Estimates, from a fitted model

For each compound: ML-estimated Debye temperature Θ_D [K]; ML-estimated highest phonon frequency [meV]; ML-estimated mean atomic volume [Å^3]; ML-estimated enthalpy of formation [eV per atom]; ML-estimated heat conductivity [W/mK]
I7Sc6 is 203, 29, 30, -1.2, 1.45
LaSnPd2 is 194, 20, 21, -0.9, 9.3
Cu10Hf7 is 286, 27, 15.7, -0.15, 21.9
Mg8BNi4 is 417, 60, 16.3, -0.19, 26.7
Mn0.36Co2.64TeO6 is 466, 91, 10.9, -1.4, 4.51
TlGdBaTe3 is 148, 19, 36, -1.4, 0.63
Fm-3m Zn0.7Pd0.3 is 297, 28, 14.8, -0.43, 66
orthorhombic TiPtMg (Pnma) is 275, 41, 16.9, -0.73, 18.2
Pm-3m LaGe6 is 294, 28, 21, -0.27, 20.4
Nb0.86Mn2.14 is 413, 40, 13.6, -0.14, 5.9
Mn2S3 is 337, 49, 18.5, -0.80, 2.58
MgTi4(PO4)6 is 594, 150, 12.7, -2.8, 3.57
P213 Fe3SiIr is 357, 49, 12.3, -0.32, 7.2
Mn2GaN is 428, 69, 11.7, -0.42, 9.8
HfVAu is 260, 31, 17.5, -0.34, 9.8
K2Sb3 is 159, 26, 38, -0.39, 1.13
ScAgSe2 is 216, 31, 22, -1.2, 1.08
tetragonal Mg2.56Zn0.44As2 (P42/nmc) is 342, 38, 22, -0.71, 3.09
hexagonal CoCl3 (P63/m) is 220, 48, 22, -0.9, 1.90
Mo5OB2 is 496, 79, 11.8, -0.57, 26.6
Fe1.3Rh0.7 is 369, 32, 13.1, -0.12, 57
Be2BaP2 is 431, 70, 18.3, -0.8, 4.01
YV6Ge6 is 520, 44, 15.3, -0.46, 5.1
Ir3Ga2Ce is 310, 34, 17.1, -0.70, 14.0
AgCdAs is 197, 21, 21, -0.08, 1.19
SnMnGe is 297, 28, 17.9, -0.07, 10.1
tetragonal NdMn0.8Co1.2Si2 (I4/mmm) is 435, 51, 15.9, -0.67, 15.1
Ti2Ta is 196, 34, 17.6, -0.02, 13.3
V2Ti2Hf2Se12S3 is 206, 49, 22, -1.0, 0.96
TeWHfVCe is 211, 32, 22, -0.53, 2.20
Fe2.64Te2Ge0.8Sn0.2 is 216, 37, 19.3, -0.16, 3.58
YNi4Mg is 378, 39, 14.4, -0.38, 24.6